Formula & Symmetry & Method & Plasma frequency [eV] \\
\hline
GdZn2 & Fd-3m & ML-r2SCAN meta-GGA & 3.91 \\
Ca$_{3}$Zn$_{8}$Ga$_{3}$ & Immm & ML-r2SCAN meta-GGA & 4.74 \\
BaZnP$_{2}$ & I4/mmm & ML-r2SCAN meta-GGA & 3.95 \\
Y3RuIn & Fmmm & ML-r2SCAN meta-GGA & 2.46 \\